Estimated by a model fitted to DFT

[ML-predicted hybrid DFT (HSE06)] wurtzite AlN, (Hf_{Al}–Se_{N}) defect complex (remark: shallow levels aren't counted): (2+/1+) thermodynamic transition level below the conduction band edge = 1.76 eV
[ML-hybrid DFT (HSE06)] monoclinic HfO2 (P2_1/c, No. 14), (Mn_{Hf}–V_{O}) defect complex (remark: shallow levels aren't counted): (1+/0) thermodynamic transition level below the conduction band edge = 3.5 eV